# Estimates from a network trained on simulations for real and hypothetical materials

ML-r²SCAN predicts that melt-quenched amorphous Sr/Ti-doped SiO2 (15 cation % Sr and 6 cation % Ti) (remark: a learned potential made the glass) has a predicted gap with tail states of 3.4 eV.
ML-r²SCAN predicts that Nb15MoB16 in Cmm2, no. 35 has a predicted band gap of 0.0 eV.
ML-r2SCAN+U predicts that Cu2TiF8 in C2/m, no. 12 has a hole mass of 8 m_e.
ML-r²SCAN gives melt-quenched amorphous Si-Ti-Sc-O (cation ratio Si:Ti:Sc = 43:38:19) (remark: a learned potential made the glass) a formation energy of -3.1 eV/atom.
ML-r2SCAN+U and HSE06 predicts that Ir2MoO6 in P213, no. 198 has an electronic permittivity of 7.7.
an ML model of a dielectric-dependent hybrid with spin–orbit coupling gives the CaZrO3/PbTiO3 interface, coherently strained to (001)-oriented CaTiO3 (remark: this method failed a lab check) a hole barrier from the first layer into the second of -1.7 eV.
ML-r²SCAN predicts that HfO2 with a TiTa metal gate (remark: a learned potential made the glass; this method failed a lab check) has an effective work function of 3.6 eV.
ML-HSE06 predicts that Sm at the In position in In4As3P in P-43m, no. 215 (remark: further charges may be stable; 4f levels left out) has a transition level above valence band (+1/0) of 0.0 eV.